formula  symmetry  method  result
Hg4SeS3  P3_221, #154  ML-HSE  ε_inf 7.3
tantalum copper tungsten oxide TaCu4WO8  Cmm2, #35  ML-HSE  ε_inf 5.3
Rb4LiSc2CuP4  I222, #23  ML-r²SCAN  electronic contribution to the dielectric constant from r2SCAN 6.1
CsKCu2TeS  Pmmn, #59  ML-r²SCANh  ε_inf 4.2
C12H9Br2IN2Zn  P-1, #2  ML-r²SCAN and r²SCAN+rVV10  ε_inf 3.4
vanadium indium molybdenum oxide VIn3MoO10  R3, #146  ML-r²SCAN  electronic contribution to the dielectric constant from r2SCAN 5.0
NaAlGe2P4  Pc, #7  ML-r²SCAN  ε_inf 9
C30H30N2O16Tm2  P-1, #2  ML-r²SCAN  ε_inf 2.8